Machine-learning estimates, not calculations

When SrO2(001) on a CaS(100) substrate is calculated with ML-r²SCAN+rVV10, the ideal work of separation is 0.45 J m⁻².
When Y2C3(110) on a FePt(101) substrate is calculated with ML-r²SCAN+rVV10, the ideal work of separation is 2.39 J m⁻².
We ran ML-r²SCAN+rVV10 on Mg(0001) on a Zr2Si(101) substrate and found that its ideal work of separation is 1.94 J m⁻².
We ran ML-r²SCAN+rVV10 on PdTe(10-10) on a BaAg5(0001) substrate and found that its ideal work of separation is 1.38 J m⁻².